intermetallic Sn2PtAg2 in Immm, orthorhombic; ML-r2SCAN meta-GGA; σ_abs/V for a small spherical nanoparticle in water at λ = 400–700 nm: 17 μm²/μm³
intermetallic VMnAgGa in F-43m, cubic; ML-r2SCAN meta-GGA; σ_abs/V for a small spherical nanoparticle in water at λ = 400–700 nm: 13 μm²/μm³
intermetallic Ca3Ir2Zn9 in Immm, orthorhombic; ML-r2SCAN meta-GGA; σ_abs/V for a small spherical nanoparticle in water at λ = 400–700 nm: 22 μm²/μm³
intermetallic Ta2Nb2Ru in I4/mmm, tetragonal; ML-r2SCAN meta-GGA; σ_abs/V for a small spherical nanoparticle in water at λ = 400–700 nm: 11 μm²/μm³
Ti2Hf4BaTeSe8 in C2/m, monoclinic; ML-r2SCAN+rVV10; σ_abs/V for a small spherical nanoparticle in water at λ = 400–700 nm: 14 μm²/μm³
intermetallic YNi2Al3 in Cmcm, orthorhombic; ML-r2SCAN meta-GGA; σ_abs/V for a small spherical nanoparticle in water at λ = 400–700 nm: 16 μm²/μm³
Ga2AlB3 (gallium aluminum boride) in P63/mmc, hexagonal; ML-r2SCAN meta-GGA; σ_abs/V for a small spherical nanoparticle in water at λ = 400–700 nm: 8.3 μm²/μm³
PdGe (palladium germanide) in P4/nmm, tetragonal; ML-r2SCAN meta-GGA; σ_abs/V for a small spherical nanoparticle in water at λ = 400–700 nm: 14 μm²/μm³
Ca2Ru2P (calcium ruthenium phosphide) in C2/c, monoclinic; ML-r2SCAN meta-GGA; σ_abs/V for a small spherical nanoparticle in water at λ = 400–700 nm: 15 μm²/μm³
ScTlO (scandium thallium oxide) in P4/nmm, tetragonal; ML-r2SCAN meta-GGA; σ_abs/V for a small spherical nanoparticle in water at λ = 400–700 nm: 24 μm²/μm³
Ir2Ge3 in P63/mmc; ML-r2SCAN meta-GGA; σ_abs/V for a small spherical nanoparticle in water at λ = 400–700 nm: 15 μm²/μm³
Ru2K2Ge2N in C2/m, monoclinic; ML-r2SCAN meta-GGA; σ_abs/V for a small spherical nanoparticle in water at λ = 400–700 nm: 18 μm²/μm³
Rh15Ag3Sc18LaSr in P-421m, tetragonal; ML-r2SCAN meta-GGA; σ_abs/V for a small spherical nanoparticle in water at λ = 400–700 nm: 22 μm²/μm³
Mg2Co5B4 (magnesium cobalt boride) in Pbam, orthorhombic; ML-r2SCAN meta-GGA; σ_abs/V for a small spherical nanoparticle in water at λ = 400–700 nm: 16 μm²/μm³
Zr2Ba3Ni2 in C2/m; ML-r2SCAN meta-GGA; σ_abs/V for a small spherical nanoparticle in water at λ = 400–700 nm: 20 μm²/μm³
intermetallic Sr3LaZn4 in P4/mmm, tetragonal; ML-r2SCAN meta-GGA; σ_abs/V for a small spherical nanoparticle in water at λ = 400–700 nm: 32 μm²/μm³
intermetallic Ir12ZnAg3 in P4/mmm, tetragonal; ML-r2SCAN meta-GGA; σ_abs/V for a small spherical nanoparticle in water at λ = 400–700 nm: 10 μm²/μm³
Sr2Ag3As in Cm; ML-r2SCAN meta-GGA; σ_abs/V for a small spherical nanoparticle in water at λ = 400–700 nm: 19 μm²/μm³
Sr2Cu3Pd4Ge (strontium copper palladium germanide) in P-4m2, tetragonal; ML-r2SCAN meta-GGA; σ_abs/V for a small spherical nanoparticle in water at λ = 400–700 nm: 23 μm²/μm³
GaC4 (gallium carbide) in Immm, orthorhombic; ML-r2SCAN meta-GGA; σ_abs/V for a small spherical nanoparticle in water at λ = 400–700 nm: 23 μm²/μm³
intermetallic Mg4RhAg12 in Cmmm, orthorhombic; ML-r2SCAN meta-GGA; σ_abs/V for a small spherical nanoparticle in water at λ = 400–700 nm: 26 μm²/μm³
Y2PtIn3 in P63/mmc; ML-r2SCAN meta-GGA; σ_abs/V for a small spherical nanoparticle in water at λ = 400–700 nm: 15 μm²/μm³
Ba3GeIr2O9 in P63/mmc, hexagonal; ML-r2SCAN meta-GGA; σ_abs/V for a small spherical nanoparticle in water at λ = 400–700 nm: 5.0 μm²/μm³
Sc2Ni3CuP4 in P-4m2; ML-r2SCAN meta-GGA; σ_abs/V for a small spherical nanoparticle in water at λ = 400–700 nm: 14 μm²/μm³
Ti6Nb4Al5Sn9Sb6 in P-3m1; ML-r2SCAN meta-GGA; σ_abs/V for a small spherical nanoparticle in water at λ = 400–700 nm: 10 μm²/μm³
Ta2Ga3B6 (tantalum gallium boride) in Cmmm, orthorhombic; ML-r2SCAN meta-GGA; σ_abs/V for a small spherical nanoparticle in water at λ = 400–700 nm: 11 μm²/μm³
intermetallic Zr2RuGa3 in Cm, monoclinic; ML-r2SCAN meta-GGA; σ_abs/V for a small spherical nanoparticle in water at λ = 400–700 nm: 13 μm²/μm³
La3Rh2In4 in P-6; ML-r2SCAN meta-GGA; σ_abs/V for a small spherical nanoparticle in water at λ = 400–700 nm: 14 μm²/μm³
Y7Sc6CoTe10 (yttrium scandium cobalt telluride) in C2/m, monoclinic; ML-r2SCAN+rVV10; σ_abs/V for a small spherical nanoparticle in water at λ = 400–700 nm: 13 μm²/μm³
intermetallic TiPd2Au2 in P21/m, monoclinic; ML-r2SCAN meta-GGA; σ_abs/V for a small spherical nanoparticle in water at λ = 400–700 nm: 10 μm²/μm³
Co2GaC (cobalt gallium carbide) in P63/mmc, hexagonal; ML-r2SCAN meta-GGA; σ_abs/V for a small spherical nanoparticle in water at λ = 400–700 nm: 13 μm²/μm³
SiPt2Al4 in R-3m; ML-r2SCAN meta-GGA; σ_abs/V for a small spherical nanoparticle in water at λ = 400–700 nm: 25 μm²/μm³